As2 In3 K1 Se2 (No. 119)
functional: ML-G0W0 with spin-orbit coupling
estimated VBM–CBM gap: 1.1 eV

Ag3 Br8 Zr1 (No. 166)
functional: ML-HSE
estimated VBM–CBM gap: 0.0 eV